Surrogate-model predictions for known or invented materials (not first-principles results)

When Ba2ZrO4 in P21/c (at 300 K) is calculated with ML-r2SCAN meta-GGA, the isotopically pure lattice thermal conductivity is 1.21 W/(m K).

When Ta7Nb7MoPd in P4/mmm is calculated with ML-r2SCAN meta-GGA, the plasma frequency is 5.94 eV.

We ran ML-HSE06 hybrid DFT on orthorhombic NNbO3Ra2 in #63 and found that its electronic permittivity is 5.37.

We ran ML-r2SCAN+rVV10 on monoclinic AsCrO5S in #9 and found that its energy of formation is -1.62 eV per atom.

When Pb (111) bonded to LiNbO3 (11−20) (lithium niobate type) is calculated with ML-r2SCAN+rVV10 with HSE06 band edges, the electron barrier is 0.63 eV.

When the (210) surface of PrTcCu in Pnma is calculated with ML-RPBE, the adsorption energy of H by RPBE is -0.72 eV.

We ran ML-r2SCAN+rVV10 on monolayer Bi2Te3 on Ta2Se and found that its unrelaxed work of separation is 0.30 J/m².

When monoclinic BiRbS4Si in #14 is calculated with ML-r2SCANh, the electronic permittivity is 5.26.

We ran ML-HSE06 + spin-orbit coupling on the GaAs0.3125P0.6875–Hg0.4375Zn0.5625Se0.8125Te0.1875 heterointerface on In0.1875Al0.8125As(110) (remark: this method failed a lab check) and found that its electron barrier from the first layer into the second is -0.63 eV.

When a tetragonal AlInAs2 (100) [zincblende (110)]/SrMg2P2 (0001) (P-3m1) stack is calculated with ML-r2SCAN+rVV10 with HSE06 band edges, the valence offset (film less substrate) is 0.47 eV.

We ran ML-r2SCAN+rVV10 on amorphous Zn0.77In0.16Al0.07O1.115 (remark: a learned potential made the glass) and found that its Young's modulus is 95 GPa.

We ran ML-r2SCAN with HSE06 band edges on a copper-on-lutetium antisite in rhombohedral CuLuO2 in #166 (growth conditions giving the lowest defect formation energy) (remark: further charges may be stable) and found that its formation energy with Fermi level in mid gap is 0.29 eV.

We ran ML-r2SCAN meta-GGA on tetragonal ordered Ba3Mg0.5Zn0.5 in #139 and found that its shear modulus is 7.8 GPa.

When a substitutional aluminum impurity at the silicon site in monoclinic S2Si in #14 is calculated with ML-r2SCAN with HSE06 band edges (remark: further charges may be stable), the transition level above valence band (0/-1) is 1.08 eV.

We ran ML-r2SCAN meta-GGA on rhombohedral Al4CrRuSc2 in #160 and found that its shear modulus is 73 GPa.

When R-3m RbNdSe2(10-14) on F-43m ScNiBi(110) is calculated with ML-r2SCAN+rVV10 (remark: this method failed a lab check), the work of separation is 0.84 J/m².

When monoclinic ordered Sn0.5Ge0.5 (101) in #11 is calculated with ML-r2SCAN meta-GGA, the work function is 4.52 eV.

When hexagonal Mo3O8Zn2 in #186 is calculated with ML-r2SCAN+U and HSE06, the electronic permittivity is 5.67.

When monoclinic InTeZn in #6 is calculated with ML-r2SCAN+rVV10, the bulk modulus is 38.6 GPa.

We ran ML-r2SCAN meta-GGA on monoclinic C8Hf4MgPb4Y6 in #10 and found that its shear modulus is 53 GPa.

When hexagonal PtSiTh in #187 is calculated with ML-r2SCAN meta-GGA, the shear modulus is 47.3 GPa.

When Sr2SeO in R-3m is calculated with ML-HSE06 hybrid DFT, the estimated band gap is 3.27 eV.

We ran ML-r2SCAN meta-GGA on monoclinic MgO11V4 (100) in #12 and found that its ionization potential is 8.92 eV.

When triclinic F6H10Sc2Se14 in #2 is calculated with ML-r2SCAN+rVV10, the hole mass is 2.11 m_e.